* TlY₅B₁₀O₂₄ [Pm, No. 6]: ML-HSE06+D3 estimated band gap 3.66 eV
* KBiUO₆ [Imma, No. 74], (101) surface plane: ML-r2SCAN meta-GGA ionization potential 5.32 eV
* Ag4CuI5 [P-1]: ML-r2SCAN meta-GGA electronic permittivity by r2SCAN 5.13
* ZnBi₆As₄Se₄ [F4̄3m, No. 216]: ML-r2SCAN+rVV10 shear modulus 15.0 GPa
* BaNiO2 [Cmcm], (100) surface, from the bulk band edges: ML-r2SCAN+U ionization potential 3.12 eV
* cubic BaMoO₃(100) deposited on trigonal Mg₄Ta₂O₉(0001): ML-r2SCAN+rVV10 (remark: this method failed a lab check) work of separation 1.91 J/m²
* glassy La₂₅.₉Al₁₇.₃O₄₀.₉N₁₅.₉: ML-r2SCAN with HSE06's shift (remark: a learned potential made the glass; this method failed a lab check) estimated Tauc gap 3.55 eV
* Sc₂RhTe₆ [P3̄1m, No. 162], (101̄1) surface plane: ML-r2SCAN meta-GGA adsorption energy of C by r2SCAN 3.92 eV
* Ge₇Si [Cmm2, No. 35], Hᵢ: ML-HSE06 hybrid DFT (remark: further charges may be stable) transition level above valence band (+1/0) 0.46 eV
* ZrGa₂O₄ [C2/c, No. 15]: ML-HSE06 hybrid DFT formation energy -2.40 eV per atom
* La4CuIr2 [Immm], (110) surface: ML-r2SCAN meta-GGA work function 2.63 eV
* V(110)–monolayer MoS₂ interface: ML-r2SCAN+rVV10 with HSE06 band edges (remark: this method failed a lab check) electron barrier 0.90 eV